Machine-learning estimates, not calculations

4H-SiC in P63mc, Be on Si's site next to Mg on C's site by ML-predicted HSE06 -> binding energy (positive if they attract) (Be_Si(-2) + Mg_C(0) → Be_Si–Mg_C(-2)) 1.53 eV
monoclinic HfO2 in P21/c, nearest-neighbor pair of substitutional Te on the O sublattice and a F_O substitution by ML-HSE06 -> complex binding energy, F_O(+1) + Te_O(+2) → F_O–Te_O(+3) 0.03 eV
wurtzite GaN, nearest-neighbor pair of a Cr_i interstitial and Hf replacing a Ga atom by estimated HSE06 -> complex binding energy with E_F at mid-gap -0.32 eV
silicon, Pd on Si's site next to Pd on Si's site by ML-estimated HSE06 -> complex binding energy with E_F at the valence band's top 0.79 eV